Neural-network predictions (not simulated directly):

Calculations on cubic InP(110) on rhombohedral SnSb₂Te₄(0001) with ML-r²SCAN+rVV10 (remark: this method failed a lab check) yield a separation work of 0.3 J/m².
With ML-r²SCAN+rVV10, we obtain for RbTlGaBBr₈(100) [P-1, triclinic] an E_vac − E_VBM of 7.1 eV.